ML-r2SCAN+rVV10 predicts that Mg7Zn24HgTe8S24 (P-1, No. 2) has an electron band mass of 0.245 m₀. ML-r2SCAN+rVV10 gives CsK2Sc2I9 (R-3c, No. 167) an electron band mass of 4.6 m₀. ML-r²SCAN gives Na3TaO4 (Pbca) an electron band mass of 0.54 m₀. ML-r2SCAN+U+rVV10 predicts that Tl2VBr5Cl (I4mm, No. 107) has an electron band mass of 1.91 m₀. ML-r²SCAN gives K10Se4S (I4/m) an electron band mass of 0.36 m₀. ML-r2SCAN+rVV10 gives C14H16N2O (P-1, No. 2) an electron band mass of 5.6 m₀. ML-r²SCAN predicts that KBeB3O6 (C2221, No. 20) has an electron band mass of 0.62 m₀. ML-r2SCAN+rVV10 gives Sb6H2PtPbI14 (R-3, No. 148) an electron band mass of 0.84 m₀. ML-r²SCAN predicts that AuV3O9 (C2/c, No. 15) has an electron band mass of 2.26 m₀. ML-r²SCAN gives NiGa7(BF4)8 (P1, No. 1) an electron band mass of 16.0 m₀. ML-r²SCAN gives C16H14INS (P-1, No. 2) an electron band mass of 5.9 m₀. ML-r2SCAN+rVV10 gives SrHgGeSe4 (Ama2, No. 40) an electron band mass of 0.43 m₀. ML-r2SCAN+U gives FeCrHfO6 (P42nm, No. 102) an electron band mass of 3.7 m₀. ML-r²SCAN gives CaMg2Sc2O6 (Cc, No. 9) an electron band mass of 1.98 m₀. ML-r²SCAN gives SrZnHf2O6 (C2/c, No. 15) an electron band mass of 0.55 m₀. ML-r²SCAN predicts that SrInReN4 (P21/m, No. 11) has an electron band mass of 1.39 m₀. ML-r2SCAN+rVV10 predicts that Cs6PdBr6F4 (I4/mmm, No. 139) has an electron band mass of 2.12 m₀. ML-r2SCAN+U predicts that Mg2MnZrO6 (Fm-3m) has an electron band mass of 0.86 m₀. ML-r2SCAN+rVV10 gives K2SmAs2S7 (C2, No. 5) an electron band mass of 1.06 m₀. ML-r2SCAN+rVV10 predicts that Sr4Bi6Te3Se21 (P21/m, No. 11) has an electron band mass of 0.43 m₀. ML-r²SCAN predicts that Sr2Bi2S5 (Pca21, No. 29) has an electron band mass of 0.40 m₀. ML-r2SCAN+rVV10 predicts that C14H10CdN6S2 (P-1) has an electron band mass of 5.5 m₀. ML-r2SCAN+rVV10 gives BaCa2AsP (P4mm, No. 99) an electron band mass of 0.51 m₀. ML-r²SCAN gives Ho3GaO6 (Cmc21) an electron band mass of 0.44 m₀. ML-r2SCAN+U+rVV10 predicts that (NH4)2Th(SO4)2·6H2O (P21/c) has an electron band mass of 6.8 m₀. ML-r2SCAN+U gives CoFeO3 (C2/m, No. 12) an electron band mass of 4.3 m₀. ML-r2SCAN+U predicts that Ga2NiF8 (P21/c, No. 14) has an electron band mass of 0.70 m₀. ML-r²SCAN predicts that C10H12O3 (P-1) has an electron band mass of 6.7 m₀. ML-r²SCAN predicts that NdP3O9·3H2O (P-6, No. 174) has an electron band mass of 0.54 m₀. ML-r²SCAN predicts that Sr6PoO8 (C2/m) has an electron band mass of 1.06 m₀. ML-r2SCAN+U gives NaCr2ThO8 (I-4m2, No. 119) an electron band mass of 2.9 m₀. ML-r2SCAN+rVV10 gives C14H10Li2O6 (P21/c, No. 14) an electron band mass of 5.1 m₀.